Machine-learning estimates, not calculations

compound & system & functional & binding energy E$_{b}$ (positive means attraction) for Fermi energy at the conduction band edge [eV] \\
\hline
monoclinic hafnium oxide & Nb–Na defect pair ($\mathrm{Nb_{Hf}}$–$\mathrm{Na_{i}}$) & estimated hybrid DFT (HSE06) & 0.23 \\